Machine-learning estimates, not calculations

- corundum (Al2O3), Mn occupying one Al site directly beside one N atom in place of a host O atom: ML-HSE06 binding energy for E_F pinned at mid-gap 0.22 eV
- wurtzite GaN (space group P63mc), As replacing a N atom paired with a Na atom occupying a Ga site: ML-estimated HSE06 binding energy with the Fermi level at the conduction band's bottom -0.04 eV
- alpha-quartz SiO2 (space group P3221), As at a site normally held by Si next to the Sc_Si substitutional defect: surrogate HSE06 binding energy (Fermi level at the valence band's top) 0.28 eV
- monoclinic HfO2, vanadium interstitial paired with a K interstitial: ML-predicted HSE06 (remark: shallow levels aren't counted) E(2+/+) - E_VBM 3.78 eV
- silicon, Fe_i interstitial beside a fluorine interstitial: estimated HSE06 binding energy (positive if they attract) (Fermi level at the conduction band's bottom) 0.59 eV
- 4H-SiC, Be on the Si sublattice next to a single Bi atom replacing C: ML-predicted HSE06 binding energy (positive if they attract) (between neutral defects) 5.23 eV
- beta-Ga2O3 (space group C2/m), Mo on Ga's site next to Sn on Ga's site: ML-predicted HSE06 (remark: shallow levels aren't counted) transition level for +2/+1 relative to the VBM 2.8 eV
- β-Si3N4, one K atom in an interstitial position adjacent to one Se atom in place of a host N atom: estimated HSE06 binding energy of the 0 complex 1.41 eV
- ZrO2, Sc_int carrying total charge +3, monoclinic: ML-estimated r2SCAN migration barrier 2.19 eV
- cubic diamond (C), complex of aluminum on the carbon site and selenium in place of one carbon atom: surrogate HSE06 (remark: shallow levels aren't counted) +1/0 level relative to the VBM 3.99 eV
- bixbyite Y2O3, Ge atom occupying an Y site next to W on the Y site: ML-estimated HSE06 (remark: shallow levels aren't counted) -3/-4 level relative to the VBM 5.59 eV
- HfZrO4 (space group Pc), one Mn atom in an interstitial position with substitutional Cd on the Zr site as its nearest neighbour, an ordered alloy: surrogate HSE06 fixed-charge binding energy for Cd_Zr(-1) + Mn_i(+4) → Cd_Zr–Mn_i(+3) 2.32 eV
- rutile TiO2, complex of Nb at a site normally held by Ti and As on the O sublattice at nearest-neighbour separation: surrogate HSE06 neutral complex dissociation energy 1.43 eV
- wurtzite ZnO, Si in interstitial configuration in the +2 charge state: ML-r2SCAN long-range migration barrier 0.97 eV
- rutile GeO2 (space group P42/mnm), complex of a Na_Ge substitution and Sc at a Ge site: ML-HSE06 binding energy (positive if they attract) (Na_Ge(-3) + Sc_Ge(-1) → Na_Ge–Sc_Ge(-4)) -1.14 eV
- InGaZnO4 (space group P2/m), W_Ga-Na_i complex, an ordered alloy: ML-HSE06 binding energy at E_F = the conduction band's bottom -0.28 eV